Formula, Symmetry, Theory, Result
AuCu3 on Ga2AsSb(110), -, ML-DFT-r2SCAN, interfacial energy γ 0.70 J/m^2
orthorhombic V2GaGe2(001) slab, "Cmce, No. 64", ML-DFT-r2SCAN, ΔE_O* (r2SCAN) -0.77 eV
glassy Ge0.06Te0.09Se0.85, -, an ML model of a learned potential, mass per unit volume 4.25 g/cm³
tetragonal MoCuZn2(114) slab, "P4/mmm, No. 123", ML-DFT-r2SCAN, electron work function 4.36 eV